Machine-learning estimates, not calculations

ML-DFT (r2SCAN) run on MgO [Fm3̄m, cubic], V(O)-mediated Cl(O) diffusion, rock-salt, +1 charge state finished: migration barrier = 4.84 eV
ML-estimated hybrid DFT (HSE06) run on α-Al₂O₃ [R3̄c, rhombohedral], lanthanum replacing aluminum paired with barium replacing aluminum (remark: shallow levels aren't counted) finished: charge-state transition level (0/-1) referenced to the VBM = 1.79 eV
surrogate hybrid DFT (HSE06) run on beta-Si₃N₄ [P6₃/m, hexagonal], manganese at an interstitial site paired with tin replacing silicon finished: binding energy E_b (neutral defects, positive = bound) = 0.59 eV
ML-predicted hybrid DFT (HSE06) run on HfO2 [Pca21], W on Hf's site next to a vacancy of O (remark: shallow levels aren't counted) finished: charge-state transition level (+1/0) referenced to the VBM = 3.77 eV
surrogate hybrid DFT (HSE06) run on anatase TiO₂, yttrium replacing titanium paired with gallium replacing titanium finished: binding energy E_b (neutral defects, positive = bound) = 0.71 eV
ML-predicted hybrid DFT (HSE06) run on 4H-SiC, zinc replacing carbon paired with arsenic replacing carbon finished: binding energy E_b (neutral defects, positive = bound) = 2.49 eV
estimated DFT (r2SCAN) run on LiTaO3 [R3c], N migration by the interstitial mechanism, rhombohedral, charge +1 finished: migration barrier = 1.26 eV
ML-hybrid DFT (HSE06) run on GaSb [F-43m], Ca migration by the interstitial mechanism, zinc-blende, charge +2 finished: migration barrier = 1.31 eV
surrogate hybrid DFT (HSE06) run on hexagonal La₂O₃, sodium at an interstitial site paired with manganese replacing lanthanum finished: binding energy E_b (neutral defects, positive = bound) = 3.23 eV
ML-estimated hybrid DFT (HSE06) run on rhombohedral LaAlO₃, oxygen vacancy paired with carbon replacing aluminum finished: binding energy E_b (C(Al)[+1] + V(O)[0] -> (C(Al)-V(O))[+1], positive = bound) = 0.97 eV
ML-hybrid DFT (HSE06) run on α-SnO [P4/nmm, tetragonal], yttrium replacing tin paired with boron replacing tin finished: binding energy E_b (B(Sn)[0] + Y(Sn)[+1] -> (B(Sn)-Y(Sn))[+1], positive = bound) = 0.34 eV
surrogate hybrid DFT (HSE06) run on wurtzite GaN [P6₃mc, hexagonal], cobalt at an interstitial site paired with arsenic replacing gallium finished: binding energy E_b (As(Ga)[+2] + Coᵢ[+2] -> (As(Ga)-Coᵢ)[+4], positive = bound) = -1.83 eV